Estimated by a model fitted to DFT

According to ML-estimated hybrid DFT (HSE06), substitutional Al on the Hf site adjacent to the O self-interstitial (Al_Hf–O_i) in monoclinic hafnium dioxide (P2_1/c, no. 14) has a binding energy of the complex ((Al_Hf–O_i)[2+] formed from Al_Hf[0] + O_i[2+], energy released on pairing) of 1.24 eV.